Machine-learning estimates, not calculations

1. α-Al2O3 [R-3c], V_Al-Co_i pair: estimated HSE06 complex binding energy with E_F at mid-gap 3.28 eV
2. 4H-SiC, As substituting for C next to As at a Si site: ML-HSE06 binding energy (Fermi level at mid-gap) -0.53 eV
3. silicon, 1NN complex of As occupying one Si site with interstitial Li: surrogate HSE06 defect-pair binding energy for As_Si(+1) + Li_i(+1) + 2 e⁻ → As_Si–Li_i(0) 0.04 eV
4. CdTe [F-43m], Ge_int carrying total charge +2, zinc-blende: ML-estimated r2SCAN diffusion barrier 0.79 eV
5. ZrSiO4 [I41/amd], migration of interstitial gallium, zircon-type, charge +3: ML-predicted r2SCAN energy barrier for diffusion (excluding formation) 0.3 eV
6. monoclinic HfO2, interstitial K next to interstitial N: surrogate HSE06 (remark: shallow levels aren't counted) transition level above valence band (0/-2) 3.45 eV
7. HfZrO4, +1 state of diffusing P interstitials, ordered ferroelectric: surrogate HSE06 diffusion barrier 1.06 eV
8. zinc-blende GaAs [F-43m], Ca on Ga's site next to In on Ga's site: ML-predicted HSE06 fixed-charge binding energy (q = -1) -0.05 eV